Estimated by a model fitted to DFT

quartz-type GeO2, Si on O's site next to Ti on Ge's site; ML-HSE06 (remark: shallow levels aren't counted); position of the +2/+1 level above the VBM 2.74 eV
diamond, S occupying one C site paired with the Be_i defect at nearest-neighbour distance; surrogate HSE06 (remark: shallow levels aren't counted); +1/0 thermodynamic level below the CBM 1.92 eV
zinc-blende GaSb, B on Ga's site next to Ga on Sb's site; ML-estimated HSE06; energy gain upon B_Ga(0) + Ga_Sb(-1) → B_Ga–Ga_Sb(-1) 0.14 eV
β-Ga2O3, 1NN complex of substitutional Be on the Ga site with substitutional As on the O site; ML-predicted HSE06 (remark: shallow levels aren't counted); +4/+2 charge-state transition energy above the VBM 1.64 eV
monoclinic HfO2, complex of a vacancy on the O site and interstitial Cu; ML-HSE06; charge-conserving binding energy for v_O(0) + Cu_i(+1) → v_O–Cu_i(+1) 1.59 eV
ZrO2 (P42/nmc), Ti_Zr-V_Zr pair in charge state -4, tetragonal; ML-estimated HSE06; diffusion barrier 3.06 eV
wurtzite gallium nitride, scandium-for-gallium substitution adjacent to a vanadium interstitial; ML-HSE06 hybrid DFT; complex binding energy (Sc_Ga (q = 0) + vanadium_i (q = 0) → (Sc_Ga–vanadium_i) (q = 0), > 0 is attractive) 0.49 eV
alpha-quartz SiO2 (P3221), Be_Si substitutional defect with F at a site normally held by O as its nearest neighbour; estimated HSE06 (remark: shallow levels aren't counted); 0/-1 level relative to the VBM 1.52 eV
sapphire (Al2O3), Ca-on-Al substitution with Be at a site normally held by Al as its nearest neighbour; ML-predicted HSE06; binding energy of the +2 complex 0.88 eV
zinc-blende InP (F-43m), first-neighbour pair formed by As at a site normally held by In and a vacancy left by a missing In atom; estimated HSE06 (remark: shallow levels aren't counted); transition level above valence band (0/-1) 0.55 eV
SiC, -1 state of the Au_C-V_C pair, 3C; ML-estimated HSE06; migration barrier 5.16 eV
zinc-blende SiGe, 1NN complex of an extra Co atom between lattice sites with the P_Si substitutional defect, an ordered alloy; ML-predicted HSE06; binding energy evaluated at mid-gap -0.38 eV
wurtzite AlN, As on N's site next to Na on Al's site; ML-estimated HSE06; binding energy evaluated at mid-gap 0.27 eV
zinc-blende ZnTe, N occupying one Te site immediately neighbouring substitutional Te on the Zn site; surrogate HSE06; binding energy (positive if they attract) (Fermi level at the conduction band's bottom) 0.1 eV
zircon, ZrSiO4, Na_Si-Cu_i pair; surrogate HSE06 (remark: shallow levels aren't counted); +3/+2 level, VBM-referenced 0.12 eV
garnet Y3Al5O12, As interstitial in charge state +1; ML-estimated r2SCAN; migration energy 0.78 eV
rutile SnO2 (P42/mnm), complex of an In_Sn substitution and In in place of one Sn atom; ML-predicted HSE06; fixed-charge binding energy for In_Sn(-1) + In_Sn(-1) → In_Sn–In_Sn(-2) -0.39 eV
CdTe (F-43m), Ti_Cd–V_Cd complex, q = 0, zinc-blende; ML-predicted HSE06; energy barrier for diffusion (excluding formation) 1.43 eV
InGaZnO4 (P2/m), Si on the O sublattice in the first coordination shell of interstitial Li, an ordered alloy; surrogate HSE06; equilibrium binding energy at the conduction band's bottom 1.12 eV
bulk 2H-WS2, complex of Mg replacing a W atom and Nb replacing a W atom; ML-estimated HSE06 (remark: shallow levels aren't counted); -2/-3 thermodynamic level below the CBM 0.17 eV
A-type La2O3, nearest-neighbour pair of a single Si atom replacing La and H at an interstitial site; estimated HSE06; binding energy (positive if they attract) (Si_La(-1) + H_i(-1) → Si_La–H_i(-2)) 0.56 eV
cuprite (Cu2O), N at a site normally held by O in the first coordination shell of P occupying one O site; surrogate HSE06; binding energy (positive if they attract) (N_O(0) + P_O(+1) → N_O–P_O(+1)) 1.14 eV
silicon, nearest-neighbour pair of an interstitial F atom and Si at an interstitial site; estimated HSE06 (remark: shallow levels aren't counted); +1/-1 level relative to the VBM 0.96 eV
zinc-blende GaAs, complex of a single Cr interstitial and I on the As sublattice at nearest-neighbour separation; ML-HSE06 (remark: shallow levels aren't counted); transition level above valence band (+3/+2) 0.19 eV
rhombohedral lanthanum aluminum oxide (R-3c), F substitutional on O complexed with interstitial vanadium; ML-HSE06 hybrid DFT; complex binding energy for neutral defects (energy cost of separating the pair) 0.77 eV
zinc-blende ZnS, nearest-neighbour configuration of the Fe_Zn substitutional defect and Al on the Zn sublattice; estimated HSE06; binding energy of the 0 complex 0.49 eV
HfZrO4 (Pc), complex of substitutional La on the Zr site and Sb occupying one Hf site at nearest-neighbour separation, an ordered alloy; surrogate HSE06; binding energy (attraction positive) for La_Zr(0) + Sb_Hf(+1) → La_Zr–Sb_Hf(+1) 0.2 eV
B4 ZnO, Zr_Zn substitution next to an extra, interstitial Cl atom; estimated HSE06; binding energy, neutral complex from neutral partners -0.68 eV
LiTaO3 (R3c), H(i)(-1), rhombohedral; estimated r2SCAN; rate-limiting migration barrier 0.76 eV
β-Si3N4, Ge at a Si site next to Re replacing a Si atom; estimated HSE06; stabilization energy of the pair in Ge_Si(0) + Re_Si(+2) → Ge_Si–Re_Si(+2) -0.06 eV
BAs, C_B-V_B pair [-1], zinc-blende; estimated HSE06; hopping barrier for long-range diffusion 3.46 eV
AlAs (F-43m), mobile interstitial Ga with charge -1, zinc-blende; ML-HSE06; migration barrier 1.17 eV